Neural-network predictions for possibly hypothetical materials

Task: estimate the ML model of a dielectric-dependent hybrid with spin–orbit coupling result for the NaSbO3/Ba0.5Ca0.5Sn0.75Ti0.25O3 interface, (001) orientation, at the in-plane lattice constant of SrTiO3 (remark: this method failed a lab check).
Answer: valence band offset (NaSbO3 relative to Ba0.5Ca0.5Sn0.75Ti0.25O3) -0.4 eV

Q: What does ML-DFT-r2SCAN give for Na6GaP [P4/mmm, no. 123]?
A: The modulus of elasticity in shear is 7 GPa.